Calculated results with some random noise added

Crystal  Symmetry  Case  Method  Remark  Result
diamond  -  nearest-neighbor pair of phosphorus replacing a carbon atom and substitutional boron on the carbon sublattice  approximate HSE06  -  Fermi-level-dependent binding energy at mid-gap 1 eV
monoclinic HfO2  -  complex of Ba replacing a Hf atom and substitutional Ca on the Hf sublattice  approximate HSE06  the host may rearrange around Ba_Hf–Ca_Hf(-2)  ε(-2/-4) above the valence band maximum 2.39 eV
wurtzite GaN  -  first-neighbour pair formed by Si occupying one Ga site and the H interstitial  approximate HSE06  -  binding energy (attraction positive) for Si_Ga(+1) + H_i(+1) → Si_Ga–H_i(+2) -0.23 eV
Hf0.5Zr0.5O2 in hafnia's polar orthorhombic form, with Hf and Zr in alternate (001) planes  -  Sc at a site normally held by Hf and F substituting for O side by side  approximate HSE06  -  -1/-2 transition level relative to the CBM (downward) 0.13 eV
4H-SiC  P63mc  As-on-Si substitution adjacent to Cl on the C sublattice  approximate HSE06  -  ε(0/-1) measured down from the conduction band edge -0.3 eV
α-quartz SiO2  -  substitutional S on the O site directly beside the As_Si substitutional defect  approximate HSE06  -  ε(+1/0) − E_V 4.41 eV
β-Si3N4  -  first-neighbour pair formed by substitutional C on the Si site and one Hf atom in place of a host Si atom  approximate HSE06  -  binding energy, neutral complex from neutral partners 0.28 eV
theta-Al2O3  -  first-neighbour pair formed by the Si-on-Al substitution and Hf substituting for Al  approximate HSE06  -  binding energy for E_F pinned at mid-gap -0.06 eV
zircon-type HfSiO4  -  Al in place of one Si atom paired with a H atom at an interstitial site  approximate HSE06  -  binding energy of the pair in charge state +1 0.47 eV
monoclinic ZrO2  P21/c  Al on Zr's site next to Ge on Zr's site  approximate HSE06  -  pair binding energy (Al_Zr(0) + Ge_Zr(0) → Al_Zr–Ge_Zr(0)) 0.41 eV
AlN  -  mobile interstitial Ru in charge state +1, wurtzite, unpaired electrons: 1  approximate r2SCAN  r2SCAN's barrier changed by +0.38 eV from the smaller supercell to the larger, so it may not be converged in the cell's size; The lowest form's or the saddle's largest moves, in the smaller cell and then in HSE06, add up to over 0.8 Å, so HSE06's value is less sure  rate-limiting migration barrier (within the (0 0 1) plane) 1.59 eV
ZnS  F-43m  Sb in interstitial configuration [+1], zinc-blende  approximate r2SCAN  -  migration energy (in all three dimensions) 0.48 eV
SnO2  P42/mnm  Ta migration by the interstitial mechanism, rutile, charge +5  approximate r2SCAN  r2SCAN's barrier changed by -0.42 eV from the smaller supercell to the larger, so it may not be converged in the cell's size; The lowest form's or the saddle's largest moves, in the smaller cell and then in HSE06, add up to over 0.8 Å, so HSE06's value is less sure  migration energy (along [1 0 0]) 1.31 eV
c-Si  -  Sb on Si's site next to Te on Si's site  approximate HSE06  -  binding energy evaluated at the conduction band's bottom 0.43 eV
TiO2  -  Al_Ti–V_Ti complex with charge -5, rutile  approximate r2SCAN  The guest and the vacancy have formal charges of one sign, so they may repel, and be kept together only by the definition  long-range migration barrier (in all three dimensions) 1.74 eV
zinc-blende GaSb  -  first-neighbour pair formed by a single Sb vacancy and an extra H atom between lattice sites  approximate HSE06  v_Sb–H_i(-1) can rearrange into a lower defect; v_Sb–H_i can rearrange into a lower defect  transition level for 0/-1 relative to the VBM 0.84 eV
cubic BAs  F-43m  Si occupying one As site immediately neighbouring Be occupying one B site  approximate HSE06  -  complex binding energy, Be_B(-1) + Si_As(-1) → Be_B–Si_As(-2) -1.35 eV
α-CaF2  -  Y_Ca-F_i pair  approximate HSE06  -  neutral binding energy 6.94 eV